ML-r2SCANh gives tetragonal K₂EuP₄O₁₂ (I-4, tetragonal) a largest site-resolved magnetic moment of 7 Bohr magnetons. ML-r2SCAN meta-GGA gives orthorhombic calcium lanthanum oxide (Ca₂La₂O₅) (Cmce, orthorhombic) an electronic zero-frequency reflectivity R(0) of 0.12. ML-r2SCAN meta-GGA predicts that Bi2RhAsS6 (R3) has a modulus of elasticity in tension of 46 GPa. ML-r2SCAN meta-GGA predicts that orthorhombic BaZn₂PoO₂F₄ (Pmn2₁, orthorhombic) has a maximum thickness-shear-mode (TSM) coupling coefficient k² of 5 %.